Surrogate-model predictions for possibly hypothetical materials (not simulated directly).

ML-r2SCAN gives Ta3B4 on ZnS(110) an interface energy of 1.60 J m⁻². ML-r2SCAN+rVV10 gives YAl2P3 (Cm) a rigidity modulus of 38.2 GPa.